crystal, space group, case, functional, remark, result
orthorhombic KAuUS3, Cmcm, -, ML-r²SCAN+rVV10, -, electron effective mass 4.0 m_e
orthorhombic PbI2Cl4, Imma, -, ML-HSEsol, -, predicted band gap 2.20 eV
Hf0.45Si0.45La0.1O1.95 glass, -, -, ML-r²SCAN with HSE06's shift, a learned potential made the glass; this method failed a lab check, predicted Tauc gap 6.01 eV
monoclinic Y6PdSe3S2, C2/m, -, ML-HSE06, -, predicted band gap 0.00 eV
triclinic Ba2P2TeO9, P-1, -, ML-r²SCAN, -, mean linear thermal expansion at 300 K 12.1 ppm/K
ScSi on In2AsP(001), -, -, ML-r²SCAN, -, interface energy -0.32 J/m²
tetragonal MgZrAu2, P4/mmm, (001) surface plane, ML-r²SCAN, -, work function 3.97 eV
tetragonal Ti2Ni2GaSb, I-42d, tungsten substitutional on antimony (W_Sb), ML-r²SCAN with HSE06 band edges, further charges may be stable, transition level above valence band (0/-1) 0.51 eV
"KTa0.75Sb0.25O3/LaAl0.5Y0.5O3, (001) orientation, at the in-plane lattice constant of KNbO3", -, -, an ML model of a dielectric-dependent hybrid with spin–orbit coupling, this method failed a lab check, hole barrier from the first layer into the second -0.26 eV
Pnma Ru2Si(001)/R-3 CaPdF6(01-12) interface, -, -, ML-r²SCAN+rVV10 with HSE06 band edges, this method failed a lab check, electron barrier 0.85 eV
triclinic C20H24CdCl2B8, P-1, -, ML-HSE06, -, predicted band gap 4.01 eV
trigonal La2O3, P-3m1, erbium substitutional on lanthanum (Er_La), ML-PBE0, further charges may be stable; 4f levels left out, transition level above valence band (0/-1) 5.50 eV